ML-r²SCAN predicts that the crystalline HfWN2–a-HfO2 interface, interfacial oxygen 2 nm⁻² (remark: a learned potential made the glass; this method failed a lab check) has a gate electrode EWF of 4.05 eV.
ML-r2SCAN+U+rVV10 and HSE06 predicts that monoclinic CsMg4I9 [No. 12] has an ε(0) of 8.5.
ML-r²SCAN gives orthorhombic NaNbCoW4S10 [No. 62] a bulk modulus B_0 of 52 GPa.
ML-r2SCANh gives triclinic SrGd12Sc10ZrO36 [No. 1] a ΔH_f of -3.80 eV/atom.
ML-r²SCAN gives PdNiS4 [P21/c] a bulk modulus B_0 of 92 GPa.
ML-r2SCAN+rVV10 predicts that a-Si32.2Sc4O50.4N13.4 (remark: a learned potential made the glass) has a ρ of 2.57 g/cm³.
ML-HSE06 predicts that tetragonal BaCdSbF [No. 129] has an ε_inf of 7.75.
an ML model of a learned potential gives a-Si30.8Sc5.4O51.6N12.1 a ρ of 2.57 g/cm³.
ML-r²SCAN predicts that an orthorhombic Cu2SiHf3(100) slab [No. 58] has a surface energy σ of 2.06 J/m2.
ML-DD-r2SCANH with spin-orbit coupling predicts that monoclinic MgRhP2Se6 [No. 5] has a predicted band gap of 1.64 eV.
ML-r²SCAN predicts that orthorhombic CsBNF7 [No. 31] has an effective mass of electrons of 19.9 m₀.
ML-r2SCAN+rVV10 gives a-Ge-Te-Sn (35 at.% Te and 18 at.% Sn, balance Ge) (remark: a learned potential made the glass) a formation energy of 0.04 eV/atom.